Predictions of a model fitted to DFT for materials that may not exist.

With ML-r²SCAN, we obtain for Al2AuCu intermetallic in I-4m2 an interband ε2 (1.25 eV) of 37.
Calculations on Eu2Nb36Tl9Zn3Ir4 in P-42_1m with ML-r²SCAN yield an interband ε2 (1.25 eV) of 41.
With ML-r²SCAN, we obtain for ScZr2Mg6 intermetallic in P6/mmm an interband ε2 (1.25 eV) of 29.
With ML-r²SCAN, we obtain for YSi4P12 in Im-3 an interband ε2 (1.25 eV) of 4.9.